Estimates, from a fitted model

For each compound: ML-estimated band gap energy [eV]; ML-estimated Debye θ [K]
Sm<sub>2</sub>Sn<sub>0.98</sub>Zr<sub>0.02</sub>NiO<sub>6</sub>: 3.46 444
Mn0.33Al0.67N: 2.87 718
PdBaO<sub>2</sub>: 1.69 253
SbTeCo (P21/c): 0.26 335
ZnTe<sub>0.01</sub>Se<sub>0.99</sub>: 2.63 277
ZnCu2GeO4 (Pmn21): 1.76 335
Sn<sub>0.9</sub>In<sub>0.1</sub>S (No. 187): 1.10 215
Ga5Se6: 2.12 225
Fe<sub>2</sub>Te<sub>0.08</sub>O<sub>2.92</sub>: 2.10 547
Eu9Ag6Sn7Se25: 1.73 177
Mo<sub>2</sub>EuKO<sub>8</sub>: 3.31 308
Ge<sub>2</sub>Hg<sub>3</sub>Na<sub>2</sub>Se<sub>8</sub>: 2.02 151
PdNa<sub>2</sub>O<sub>2</sub>: 1.69 373
ZnBe<sub>0.7</sub>Cd<sub>6.3</sub>Se<sub>8</sub>: 1.98 199
In<sub>2</sub>Na<sub>2</sub>SiSe<sub>6</sub>: 2.64 176
Sn<sub>0.47</sub>Sb<sub>0.53</sub>O<sub>2</sub>: 3.34 469